Furthermore, La1.4Ba1.6Cu3O7.1 [P4/mmm] exhibits an ML-estimated a-axis length of 3.691 ångströms.